{"formula": "Pt3Sn (111) on a HfSi (111) (FeB structure) substrate", "xc": "ML-r²SCAN+rVV10", "remark": "this method failed a lab check", "work of separation [J m-2]": 3.52}
{"formula": "Pd (001) on a Ta2C (01−11) (anti-CdI2 structure) substrate", "xc": "ML-r²SCAN+rVV10", "remark": "this method failed a lab check", "work of separation [J m-2]": 4.57}
{"formula": "Rh (111) on a CeO2 (111) (fluorite structure) substrate", "xc": "ML-r²SCAN+rVV10", "remark": "this method failed a lab check", "work of separation [J m-2]": 1.79}
{"formula": "Cd (0001) on a CeO2 (110) (fluorite structure) substrate", "xc": "ML-r²SCAN+rVV10", "remark": "this method failed a lab check", "work of separation [J m-2]": 1.00}
{"formula": "Re (0001) on a CaWO4 (112) (scheelite structure) substrate", "xc": "ML-r²SCAN+rVV10", "remark": "this method failed a lab check", "work of separation [J m-2]": 1.00}
{"formula": "Bi(0001) on MoC(10−11) (tungsten carbide structure)", "xc": "ML-r²SCAN+rVV10", "remark": "this method failed a lab check", "work of separation [J m-2]": 1.30}
{"formula": "Ir (111) on a Ta2C (01−12) (anti-CdI2 structure) substrate", "xc": "ML-r²SCAN+rVV10", "remark": "this method failed a lab check", "work of separation [J m-2]": 4.75}
{"formula": "Rh(111) on TiSi(001) (FeB structure)", "xc": "ML-r²SCAN+rVV10", "remark": "this method failed a lab check", "work of separation [J m-2]": 4.78}
{"formula": "Ir(111) on Mo2C(101) (ζ-Fe2N structure)", "xc": "ML-r²SCAN+rVV10", "remark": "this method failed a lab check", "work of separation [J m-2]": 4.45}
{"formula": "Cu (001) on an Al2SiO5 (101) (andalusite structure) substrate", "xc": "ML-r²SCAN+rVV10", "remark": "this method failed a lab check", "work of separation [J m-2]": 0.81}
{"formula": "Sb (0001) on a BeAl2O4 (101) (olivine structure) substrate", "xc": "ML-r²SCAN+rVV10", "remark": "this method failed a lab check", "work of separation [J m-2]": 0.36}
{"formula": "AgMg(110) on Ta-ended Ta2N(10−11) (ε-Fe2N structure)", "xc": "ML-r²SCAN+rVV10", "remark": "this method failed a lab check", "work of separation [J m-2]": 3.02}